According to ML-r2SCAN+rVV10, Cs2AuH (Cmcm) has an electron effective mass of 0.4 m_e.
According to ML-r2SCAN meta-GGA, the (120) surface of BaAg6O4 (Pmn21, No. 31) has a surface energy of 0.7 J/m2.